# A fitted model's guesses for real and hypothetical materials

Calculations on AlEr$_{3}$S$_{6}$ in Pnnm with ML-HSE (remark: 4f levels left out) yield an estimated band-gap energy of 1.8 eV.
With ML-HSE, we obtain for Sr$_{3}$SiO$_{3}$Cl$_{4}$ in Pnma an estimated band-gap energy of 6.5 eV.
Calculations on double perovskite RhZnLa$_{2}$O$_{6}$ with ML-HSE yield an estimated band-gap energy of 1.5 eV.
With ML-HSE, we obtain for MnUO$_{5}$ in Pbcm an estimated band-gap energy of 2.4 eV.
With ML-DD-RSH-CAM with spin-orbit coupling, we obtain for TaNa$_{2}$SbO$_{6}$ in Fm$\bar{3}$m an estimated band-gap energy of 6.3 eV.
With ML-GW (G0W0@r²SCAN), we obtain for TaTcS4 in Pm an estimated band-gap energy of 1.0 eV.
With an ML model of an optimally tuned hybrid with spin-orbit coupling, we obtain for GeSiTe$_{3}$ in R$\bar{3}$ an estimated band-gap energy of 1.0 eV.
Calculations on Cd$_{3}$BeTe$_{2}$S$_{2}$ in R3m with ML-HSE yield an estimated band-gap energy of 1.1 eV.